ML-r2SCAN+rVV10 with HSE06 band edges predicts that a film of HfN(100) [Fm-3m] on Mg3BN3(10-10) [P6_3/mmc] (remark: this method failed a lab check) has an electron Schottky barrier of 0.21 eV. ML-r2SCAN+rVV10 with HSE06 band edges gives a film of TiSi(001) [Pnma] on PbTiO3(100) [P4mm] (remark: this method failed a lab check) an electron Schottky barrier of 0.37 eV.